Machine-learning estimates, not calculations

Crystal; Space group; System; Functional; Migration barrier [eV]
SiC; F-43m; Sr migration by the vacancy mechanism, 3C, on Si's site, paired with a vacancy of Si, charge -2; ML-estimated hybrid DFT (HSE06); 4.46
CaF2 (calcium fluoride); No. 225; interstitial Zr diffusion, fluorite-type, charge state +2; surrogate DFT (r2SCAN); 2.07
SrTiO3 (strontium titanate); No. 140; V_O-mediated F_O diffusion, tetragonal, charge state +1; ML-estimated DFT (r2SCAN); 1.68
ZrO2; P21/c; W migration by the interstitial mechanism, monoclinic, charge +1; ML-predicted hybrid DFT (HSE06); 2.98